Surrogate-model predictions

Crystal, System, Method, Remark, Result
monoclinic HfO2, interstitial C atom adjacent to an interstitial Be atom, surrogate HSE06 hybrid DFT, shallow levels aren't counted, transition level ε(-2/0) measured from the VBM 4.81 eV
wurtzite GaN, Zr-for-Ga substitution adjacent to a Li-for-Ga substitution, ML-predicted HSE06 hybrid DFT, shallow levels aren't counted, transition level ε(0/+1) measured from the VBM 0.13 eV